Im-3m K(100) on I-42d MgSiAs2(100) / ML-r²SCAN+rVV10 with HSE06 band edges (remark: this method failed a lab check) / electron barrier: 0.64 eV
Pbam Ru5Si3(010) on Fd-3m Ag2MoO4(110) / ML-r²SCAN+rVV10 with HSE06 band edges (remark: this method failed a lab check) / electron barrier: 1.72 eV
cubic TiN(100) on cubic CeO2(111) / ML-r²SCAN+rVV10 with HSE06 band edges (remark: this method failed a lab check) / electron barrier: 0.75 eV
P-6m2 WN(0001) on P21/c HfO2(10-1) / ML-r²SCAN+rVV10 with HSE06 band edges (remark: this method failed a lab check) / electron barrier: 1.76 eV
fcc Cu(111) on half-Heusler ZrCoBi(110) / ML-r²SCAN+rVV10 with HSE06 band edges (remark: this method failed a lab check) / electron barrier: 0.50 eV
fcc Ni(111) on cubic CdF2(110) / ML-r²SCAN+rVV10 with HSE06 band edges (remark: this method failed a lab check) / electron barrier: 0.64 eV
cubic VH2(111) on trigonal AlPO4(0001) / ML-r²SCAN+rVV10 with HSE06 band edges (remark: this method failed a lab check) / electron barrier: 3.22 eV
Fm-3m TiN(100) on P42/nmc HfO2(001) / ML-r²SCAN+rVV10 with HSE06 band edges (remark: this method failed a lab check) / electron barrier: 1.24 eV
α-Pt2Si(101) on hexagonal AlN(0001)A, lattice match 2 / ML-r²SCAN+rVV10 with HSE06 band edges (remark: this method failed a lab check) / electron barrier: 3.14 eV
L10 NbIr(101) on cubic Si(111) / ML-r²SCAN+rVV10 with HSE06 band edges (remark: this method failed a lab check) / electron barrier: 0.53 eV
bcc Nb(100) on tetragonal BaCu2O2(001) / ML-r²SCAN+rVV10 with HSE06 band edges (remark: this method failed a lab check) / electron barrier: 0.38 eV
tetragonal TiGa3(112) on rhombohedral RbSmS2(0001) / ML-r²SCAN+rVV10 with HSE06 band edges (remark: this method failed a lab check; 4f levels left out) / electron barrier: 2.86 eV
tetragonal TaMoN(001) on PbFCl-type LaSF(001) / ML-r²SCAN+rVV10 with HSE06 band edges (remark: this method failed a lab check) / electron barrier: -0.29 eV
cubic TaC(100) on tetragonal Ga2AsP(100) [zincblende (110)], lattice match 3 / ML-r²SCAN+rVV10 with HSE06 band edges (remark: this method failed a lab check) / electron barrier: 1.18 eV
hexagonal NiSb(10-10) on orthorhombic Bi2SiO5(100) / ML-r²SCAN+rVV10 with HSE06 band edges (remark: this method failed a lab check) / electron barrier: 0.89 eV
tetragonal TaO2(100) on orthorhombic CuSbS2(001) / ML-r²SCAN+rVV10 with HSE06 band edges (remark: this method failed a lab check) / electron barrier: 0.43 eV